Machine-learning estimates, not calculations

| formula | method | remark | separation work [J m-2] |
|---|---|---|---|
| TaS3 (10-1) on an YOF (01-12) substrate | ML-r2SCAN+rVV10 | this method failed a lab check: work of separation | 0.32 |
| Ru (0001) on a SrMoO4 (101) substrate | ML-r2SCAN+rVV10 | this method failed a lab check: work of separation | 0.68 |
| cubic GeTe (100) on a Te (10-10) substrate | ML-r2SCAN+rVV10 | - | 0.33 |
| ScNi2 (111) on a ZnTe (111)B substrate | ML-r2SCAN+rVV10 | this method failed a lab check: work of separation | 2.04 |
| Bi2O2Te (101) on a Bi2O2Se (101) substrate | ML-r2SCAN+rVV10 | - | 1.29 |
| Pr2O2S (0001) on an InP (111)B substrate | ML-r2SCAN+rVV10 | - | 0.93 |
| Cu (111) on a Be (10-10) substrate | ML-r2SCAN+rVV10 | - | 3.51 |
| Fd-3m LaMg2(111) on P63/mmc NiSb(10-10) | ML-r2SCAN+rVV10 | - | 2.32 |
| P42/n Hf3Ge(100) on Pm-3m HoHg(110) | ML-r2SCAN+rVV10 | - | 2.83 |
| MgF2 (101) on a Mg2Sn (111) substrate | ML-r2SCAN+rVV10 | - | 0.56 |
| HfS3 (001) on a Sr3Ti2O7 (001) substrate | ML-r2SCAN+rVV10 | - | 0.39 |
| Fm-3m Co(111) on Pm-3m TbMg(110) | ML-r2SCAN+rVV10 | - | 3.08 |
| HoTl (111) on a PtIn2 (111) substrate | ML-r2SCAN+rVV10 | - | 2.02 |
| Fd-3m PrMg2(110) on F-43m BAs(110) | ML-r2SCAN+rVV10 | this method failed a lab check: work of separation | 2.51 |
| Pnma PtSi(100) on Fm-3m CsF(100) | ML-r2SCAN+rVV10 | this method failed a lab check: work of separation | 0.63 |
| Ta (100) on a PtIn2 (111) substrate | ML-r2SCAN+rVV10 | - | 3.15 |
| Sn (110) on a Sm2O2Te (103) substrate | ML-r2SCAN+rVV10 | this method failed a lab check: work of separation | 0.7 |
| NbTe4 (110) on an AlP (110) substrate | ML-r2SCAN+rVV10 | this method failed a lab check: work of separation | 0.62 |
| I4/mmm SnF4(001) on Fm-3m LaN(100) | ML-r2SCAN+rVV10 | - | 1.07 |
| Co2MnSn (111) on a Tc (0001) substrate | ML-r2SCAN+rVV10 | - | 4.7 |
| monoclinic BiVO4 (010) on a Ba2HfS4 (001) substrate | ML-r2SCAN+rVV10 | - | 0.92 |
| ZnCr2O4 (100) on a PtAs2 (100) substrate | ML-r2SCAN+rVV10 | - | 1.81 |
| Pm-3m ScPt(110) on I41/amd HfSiO4(101) | ML-r2SCAN+rVV10 | this method failed a lab check: work of separation | 2.24 |
| I4/mcm Mo5Ge3(101) on P63/m Ti3Se4(10-10) | ML-r2SCAN+rVV10 | - | 2.11 |